## BaB$_{2}$Se$_{4}$ (Cccm), substitutional fluorine on the selenium site, at the chemical potential limit most favorable to the defect
ML-r2SCAN+rVV10 with HSE06 band edges results
remark: further charges may be stable
formation energy with Fermi level in mid gap: 1.80 eV

## Ba$_{2}$ZnO$_{3}$ (C2/c), hydrogen at an interstitial site
an ML model of the study of a defect (r2SCAN, against HSE06's band edges) results
remark: further charges may be stable
defect's formation energy in mid-gap, under the growth that favours it: 0.88 eV

## Ba$_{5}$Ge$_{2}$N$_{6}$ (C2/c), substitutional carbon on the germanium site
an ML model of the study of a defect (r2SCAN, against HSE06's band edges) results
remark: further charges may be stable
defect's formation energy in mid-gap, under the growth that favours it: 1.58 eV

## MgGa2SiAs4 (I-42m), O on As's site, in the growth that favours it most
ML-r2SCAN with HSE06 band edges results
remark: further charges may be stable
formation energy with Fermi level in mid gap: 3.00 eV

## LiYTi$_{2}$O$_{6}$ (Pmc2$_{1}$), antisite lithium on the yttrium sublattice, at the chemical potential limit most favorable to the defect
ML-r2SCAN with HSE06 band edges results
remark: further charges may be stable
formation energy with Fermi level in mid gap: 1.27 eV

## CaHfGe$_{2}$O$_{7}$ (C2), substitutional carbon on the germanium site, at the chemical potential limit most favorable to the defect
ML-r2SCAN with HSE06 band edges results
remark: further charges may be stable
formation energy with Fermi level in mid gap: 1.51 eV

## Zn$_{4}$Ga$_{3}$Al$_{5}$O$_{16}$ (R32), silver at an interstitial site
an ML model of the study of a defect (r2SCAN, against HSE06's band edges) results
remark: further charges may be stable
defect's formation energy in mid-gap, under the growth that favours it: 5.07 eV

## CdZn$_{4}$Se$_{5}$ (I$\bar{4}$m2), substitutional nitrogen on the selenium site, at the chemical potential limit most favorable to the defect
ML-r2SCAN with HSE06 band edges results
remark: further charges may be stable
formation energy with Fermi level in mid gap: 2.03 eV

## CdPSe$_{2}$Cl (Pnma), substitutional oxygen on the chlorine site, at the chemical potential limit most favorable to the defect
ML-r2SCAN with HSE06 band edges results
remark: further charges may be stable
formation energy with Fermi level in mid gap: 1.15 eV

## Sc2Se3 (Fddd), Au on Sc's site
an ML model of the study of a defect (r2SCAN, against HSE06's band edges, with one trapped carrier's self-interaction removed) results
remark: further charges may be stable
defect's formation energy in mid-gap, under the growth that favours it: 1.29 eV

## Cd$_{3}$Ga$_{2}$S$_{6}$ (Fdd2), substitutional oxygen on the sulfur site
an ML model of the study of a defect (r2SCAN, against HSE06's band edges) results
remark: further charges may be stable
defect's formation energy in mid-gap, under the growth that favours it: 0.54 eV

## Al$_{4}$SnS$_{7}$ (Pc), substitutional bismuth on the sulfur site, at the chemical potential limit most favorable to the defect
ML-r2SCAN with HSE06 band edges results
remark: further charges may be stable
formation energy with Fermi level in mid gap: 1.67 eV

## Ga$_{3}$AlP$_{4}$ (I$\bar{4}$2m), oxygen at an interstitial site
an ML model of the study of a defect (r2SCAN, against HSE06's band edges) results
remark: further charges may be stable
defect's formation energy in mid-gap, under the growth that favours it: 2.75 eV

## YAs$_{3}$O$_{9}$ (Cc), substitutional nitrogen on the oxygen site, at the chemical potential limit most favorable to the defect
ML-r2SCAN with HSE06 band edges results
remark: further charges may be stable
formation energy with Fermi level in mid gap: 4.30 eV

## Zn$_{2}$TeSe (I$\bar{4}$2d), substitutional sulfur on the selenium site, at the chemical potential limit most favorable to the defect
ML-r2SCAN+rVV10 with HSE06 band edges results
remark: further charges may be stable
formation energy with Fermi level in mid gap: 0.12 eV

## magnesium metatitanate (R3c), substitutional lithium on the magnesium site, at the chemical potential limit most favorable to the defect
ML-r2SCAN with HSE06 band edges results
remark: further charges may be stable
formation energy with Fermi level in mid gap: 0.41 eV